Estimated by a model fitted to DFT

Calculations on one Al atom in an interstitial position and one Ta atom in place of a host Al atom side by side in sapphire (Al2O3) with estimated HSE06 yield a binding energy with the Fermi level at the valence band's top of -2.04 eV.

Calculations on a complex of beryllium substituting for gallium and niobium substituting for gallium in zinc-blende GaAs with surrogate HSE06 yield a binding energy (positive if they attract) (Be_Ga(-1) + Nb_Ga(+1) → Be_Ga–Nb_Ga(0)) of 0.3 eV.

Calculations on a complex of Nb replacing a Si atom and a Na interstitial in zircon-type HfSiO4 with ML-estimated HSE06 yield a E_B (neutral) of 2.23 eV.

With ML-predicted HSE06, we obtain for substitutional C on the N site and Ti at a site normally held by B side by side in BN (space group F-43m) a complex binding energy for total charge -1 of -0.18 eV.

Calculations on a nearest-neighbor pair of P replacing a Ga atom and a Be atom occupying a Ga site in zinc-blende GaSb with ML-HSE06 yield a binding energy (positive if they attract) (between neutral defects) of 0.54 eV.

Calculations on the Mo_Ga-S_O pair in beta-Ga2O3 (space group C2/m) with ML-estimated HSE06 yield a binding energy of the complex formed via Mo_Ga(+1) + S_O(0) → Mo_Ga–S_O(+1) of -0.03 eV.

With ML-estimated HSE06, we obtain for a complex of carbon substituting for magnesium and tellurium in place of one oxygen atom in rock-salt MgO a binding energy of the +5 complex of 0.78 eV.

With ML-HSE06, we obtain for the nearest-neighbour pair of the O-on-Hf substitution and the Zr_Hf substitutional defect in baddeleyite-type HfO2 a reaction energy gain for O_Hf(+1) + Zr_Hf(0) → O_Hf–Zr_Hf(+1) of 0.11 eV.

Calculations on a Hf atom occupying a W site next to Sn at a W site in 2H-WSe2 with ML-HSE06 yield a binding energy (positive if they attract) (between neutral defects) of 0.16 eV.

With surrogate HSE06, we obtain for the 1NN complex of an interstitial Co atom with Be occupying one Si site in silicon a binding energy, neutral complex from neutral partners of 2.25 eV.

With surrogate HSE06, we obtain for O at a N site next to a K interstitial in beta-Si3N4 a complex binding energy for total charge 0 of 1.45 eV.

Calculations on substitutional Ca on the In site paired with one Ga atom in an interstitial position at nearest-neighbour distance in CuAu-type InGaAs2 (an ordered alloy) with ML-estimated HSE06 yield a binding energy for Ca_In(-1) + Ga_i(+3) → Ca_In–Ga_i(+2) of 1.47 eV.